These calculated values have been blurred a little, so none is exact.

What does approximate r²SCAN+rVV10 with HSE06 band edges give for the ΔE_c (RbGeI₃ relative to RbO) of the cubic perovskite RbGeI₃(110)/orthorhombic RbO(001) interface? -3.49 eV.
For La on Al's site next to La on Al's site in α-Al2O3 (R-3c), approximate HSE gives the E_b for La_Al⁰ + La_Al⁰ -> (La_Al–La_Al)⁰ (isolated defects minus complex) as 0.21 eV.
In the case of the Zn_Ga–Te_P pair in GaP, the E_b for Te_P⁺ + Zn_Ga⁻ -> (Te_P–Zn_Ga)⁰ (isolated defects minus complex) from approximate r²SCAN is 0.40 eV.
For substitutional Se on Ge or Si sites at the Ge/Si(001) interface (1.69 x 10^14 cm^-2), the interfacial segregation energy (Ge bulk reference) expected from approximate HSE is -0.1 eV.
The value we adopt for the approximate r²SCAN+rVV10 with HSE06 band edges ΔE_c (ZnS relative to Cu₂MgSiS₄) of the hexagonal ZnS(10-10) [4H polytype]/wurtzite-stannite Cu₂MgSiS₄(010) interface is -0.48 eV.
We consider a film of tetragonal TiAl(101) on B1 CdO(100) (remark: this method failed a lab check: a barrier's change between two metals on one substrate), for which the approximate r²SCAN+rVV10 with HSE06 band edges p-type SBH is 1.94 eV.
Our approximate HSE06 + spin-orbit coupling estimate of the energy of segregation from the bulk for Se for Si in plane 1 (site 1, with 2 Ge and 2 Si as neighbours) at a contact of amorphous Ti0.50(Si,Ge)0.50 on Si0.5Ge0.5, wide sample 1 is -2.19 eV.
In the case of the In₀.₁₂₅Ga₀.₈₇₅As₀.₉₃₇₅P₀.₀₆₂₅–Al₀.₆₈₇₅Ga₀.₃₁₂₅As₀.₅₆₂₅P₀.₄₃₇₅ heterointerface, (110) orientation, at the in-plane lattice constant of GaAs, the ΔE_v (In₀.₁₂₅Ga₀.₈₇₅As₀.₉₃₇₅P₀.₀₆₂₅ relative to Al₀.₆₈₇₅Ga₀.₃₁₂₅As₀.₅₆₂₅P₀.₄₃₇₅) from approximate HSE06 + spin-orbit coupling is about 0.73 eV.
Modelling B_Al, B_Ga or B_In at the In₀.₅Al₀.₅As/In₀.₅Ga₀.₅As(001) interface (1.44 x 10^14 cm^-2) with approximate HSE, one finds that the bulk-to-interface segregation energy ΔE_seg (In₀.₅Al₀.₅As bulk reference) is -0.1 eV.
Property: E_b for neutral pair from neutral constituents (isolated defects minus complex); system: the N_O–Ge_La pair in hexagonal La₂O₃; approximate HSE value: 2.85 eV.
For the C_Si–C_O pair in α-quartz SiO₂ (#154), we find the approximate HSE donor level (+/0) below E_c to be about 4.77 eV.
Within the approximate HSE06 + spin-orbit coupling approximation, the ΔE_v (MgS relative to Hg₀.₅Mg₀.₅S) for the MgS–Mg₀.₅Hg₀.₅S heterointerface, (001) orientation, at the in-plane lattice constant of GaAs takes the value -1.07 eV.
Next is O on S's site next to a vacancy of S in 2H-WS2 (P63/mmc), where approximate HSE puts the E_b for neutral pair from neutral constituents (isolated defects minus complex) at about -0.2 eV.
In this work, the migration barrier for 3D percolation for interstitial F diffusion in CdTe (charge state -1) at the approximate r²SCAN level is about 0.59 eV.
